Machine-learning estimates, not calculations

Ag(111) on PdSi(011) (MnP structure)
functional: ML-estimated r2SCAN+rVV10
remark: this method has passed no lab check, and failed one on pairs that react
ideal work of separation: 2.1 J/m²

Ibam V6Si5(010) on R-3m KPrO2(10-14)
functional: ML-estimated r2SCAN+rVV10
remark: this method failed a lab check: work of separation
ideal work of separation: 1.05 J/m²

ruthenium aluminide (110) [Pm3̄m]/cesium bromide (110) [Pm3̄m] junction
functional: ML-estimated r2SCAN+rVV10
remark: this method failed a lab check: work of separation
ideal work of separation: 0.56 J/m²

Ibam Ba2ZnBi2(010) on F-43m CuI(110)
functional: ML-estimated r2SCAN+rVV10
ideal work of separation: 0.55 J/m²

magnesium diboride (101̄1) [P6/mmm]/zirconium trialuminide (101) [I4/mmm] junction
functional: ML-estimated r2SCAN+rVV10
ideal work of separation: 2.59 J/m²

silver chloride (110) [Fm3̄m]/lead chloride (100) [Pnma] junction
functional: ML-estimated r2SCAN+rVV10
ideal work of separation: 0.4 J/m²

HfMo₂(110) [Fd3̄m]/RbLaS₂(0001) [R3̄m] junction
functional: ML-estimated r2SCAN+rVV10
remark: this method failed a lab check: work of separation
ideal work of separation: 0.45 J/m²

Nb₃Si(100) [P4₂/n]/magnesium scandium sulfide (100) [Fd3̄m] junction
functional: ML-estimated r2SCAN+rVV10
remark: this method failed a lab check: work of separation
ideal work of separation: 1.96 J/m²

platinum(110) [Fm3̄m]/nickel monoboride (111) [Cmcm] junction
functional: ML-estimated r2SCAN+rVV10
ideal work of separation: 4.06 J/m²

Fddd TiGe2(010) on Pnnm OsP2(010)
functional: ML-estimated r2SCAN+rVV10
remark: this method failed a lab check: work of separation
ideal work of separation: 2.43 J/m²

neodymium gallate (110) [Pnma]/zinc fluoride (101) [P4₂/mnm] junction
functional: ML-estimated r2SCAN+rVV10
ideal work of separation: 1.54 J/m²

Fm-3m HfC(100) on P4/mmm TaRu(110)
functional: ML-estimated r2SCAN+rVV10
ideal work of separation: 3.92 J/m²

gallium selenide (0001) [P6̄m2]/yttrium iodide (0001) [R3̄] junction
functional: ML-estimated r2SCAN+rVV10
ideal work of separation: 0.19 J/m²

dirhodium phosphide (111) [Fm3̄m]/silicon(110) [Fd3̄m] junction
functional: ML-estimated r2SCAN+rVV10
remark: this method failed a lab check: work of separation
ideal work of separation: 2.78 J/m²

BST50(110) [I4mm] [perovskite (100)]/magnesium hydride (101) [P4₂/mnm] junction
functional: ML-estimated r2SCAN+rVV10
ideal work of separation: 1.17 J/m²

P63/mmc Ti3AlC2(0001) on R32 Ni3S2(10-11)
functional: ML-estimated r2SCAN+rVV10
ideal work of separation: 3.74 J/m²